Estimated by a model fitted to DFT

Q: What does estimated r2SCAN+rVV10 give for Im-3m K(100) deposited on Fm-3m CaO(100) (remark: this method failed a lab check: work of separation)?
A: The work of separation is 0.2 J/m².

Q: What does estimated r2SCAN+rVV10 give for P-3m1 Sb2Te(0001) deposited on P4_2/mnm CoGa3(111)?
A: The work of separation is 1 J/m².

Q: What does estimated r2SCAN+rVV10 give for Fm-3m Rb2S(111) deposited on P2_12_12_1 BaSiO3(001)?
A: The work of separation is 0.5 J/m².

Q: What does estimated r2SCAN+rVV10 give for a Ca(001)/Y-terminated YB2(11−21) (aluminium diboride type) stack (remark: this method has passed no lab check, and failed one on pairs that react)?
A: The work of separation is 1.3 J/m².

Q: What does estimated r2SCAN+rVV10 give for Fm-3m Pd(111) deposited on P4/mmm FeNi(001)?
A: The work of separation is 4.8 J/m².

Task: estimate the estimated r2SCAN+rVV10 result for TiAl(101) on C(110) (diamond structure) (remark: this method failed its lab check).
Answer: work of separation 4.8 J/m²

Task: estimate the estimated r2SCAN+rVV10 result for Pm-3m ScPt3(110) on P21/c MoO2(10-1).
Answer: work of separation 2 J/m²

Task: estimate the estimated r2SCAN+rVV10 result for Pnma CoB(001) on P63/mmc Ti2AlN(0001).
Answer: work of separation 6.4 J/m²

Q: What does estimated r2SCAN+rVV10 give for Pm-3m TiTc(111) on Pnma HfSi(001)?
A: The work of separation is 4.5 J/m².

Task: estimate the estimated r2SCAN+rVV10 result for Pm-3m ErMg(100) deposited on Pm-3m K3OI(100) (remark: this method failed a lab check: work of separation).
Answer: work of separation 1.5 J/m²

Task: estimate the estimated r2SCAN+rVV10 result for Pbca HfO2(011) on Pbcm TlF(100).
Answer: work of separation 0.6 J/m²

Task: estimate the estimated r2SCAN+rVV10 result for R-3m LaCuO2(01-12) deposited on I4/mmm La2O2Te(101).
Answer: work of separation 0.7 J/m²

Q: What does estimated r2SCAN+rVV10 give for I4/mmm Sr2ZnN2(001) deposited on P-43m Cu3VS4(100)?
A: The work of separation is 1.4 J/m².

Q: What does estimated r2SCAN+rVV10 give for Fd-3m LaMg2(110) on I-42d SiO2(100) (remark: this method failed a lab check: work of separation)?
A: The work of separation is 2.7 J/m².

Q: What does estimated r2SCAN+rVV10 give for P6_3mc CdS(11-20) deposited on Fm-3m Na2S(110)?
A: The work of separation is 0.5 J/m².

Q: What does estimated r2SCAN+rVV10 give for F-43m SiGe(110) deposited on I4/mmm K2HgO2(001)?
A: The work of separation is 0.3 J/m².

Task: estimate the estimated r2SCAN+rVV10 result for P6_3/mmc Ti(10-11) deposited on P6_3mc MoN(10-10).
Answer: work of separation 5.1 J/m²

Task: estimate the estimated r2SCAN+rVV10 result for Pm-3m SmRh(111) deposited on R-3m YOF(0001) (remark: this method failed a lab check: work of separation).
Answer: work of separation 0.8 J/m²

Task: estimate the estimated r2SCAN+rVV10 result for I4/mcm CuAl2(110) deposited on Fm-3m DyH2(111).
Answer: work of separation 1.8 J/m²

Task: estimate the estimated r2SCAN+rVV10 result for R-3m NaErS2(10-14) deposited on P-4m2 Ga2AsP(001) [zincblende (100)].
Answer: work of separation 0.9 J/m²

Q: What does estimated r2SCAN+rVV10 give for Pm-3m HfRu(110) deposited on Fm-3m NaF(100) (remark: this method failed a lab check: work of separation)?
A: The work of separation is 0.8 J/m².

Q: What does estimated r2SCAN+rVV10 give for Fm-3m Pd(110) deposited on P-4m2 Si3Ge(112) [diamond structure (110)] (remark: this method failed a lab check: work of separation)?
A: The work of separation is 4.5 J/m².

Q: What does estimated r2SCAN+rVV10 give for I4/mcm Hf2Ge(112) deposited on Pm-3m HoTl(110)?
A: The work of separation is 2.7 J/m².

Q: What does estimated r2SCAN+rVV10 give for Pm-3m LaMg(110) deposited on Fd-3m ZrMo2(100)?
A: The work of separation is 2.7 J/m².

Q: What does estimated r2SCAN+rVV10 give for P63/mmc Hf(10-10) on P-3m1 SnSe2(0001) (remark: this method failed a lab check: work of separation)?
A: The work of separation is 3.6 J/m².

Task: estimate the estimated r2SCAN+rVV10 result for Pnma Ir2Si(100) deposited on P6_3/mmc NiSb(10-10).
Answer: work of separation 3 J/m²

Q: What does estimated r2SCAN+rVV10 give for Cmcm V2B3(111) on Cmcm LaRh(010)?
A: The work of separation is 2.4 J/m².

Q: What does estimated r2SCAN+rVV10 give for Fm-3m Al(100) deposited on C2/m CuAl(10-1)?
A: The work of separation is 2.2 J/m².

Task: estimate the estimated r2SCAN+rVV10 result for Fd-3m Mg2GeO4(110) deposited on Pna2_1 BiInO3(010).
Answer: work of separation 2.5 J/m²

Q: What does estimated r2SCAN+rVV10 give for an Os(0001)/SnO2(110) (rutile type) stack (remark: this method failed a lab check: a work of adhesion's change between two substrates)?
A: The work of separation is 2 J/m².

Task: estimate the estimated r2SCAN+rVV10 result for I-42d SiO2(001) deposited on R-3c IrF3(10-11).
Answer: work of separation 1.6 J/m²

Q: What does estimated r2SCAN+rVV10 give for Ima2 Sr2In2O5(100) on Pm-3m BaSnO3(110)?
A: The work of separation is 2.1 J/m².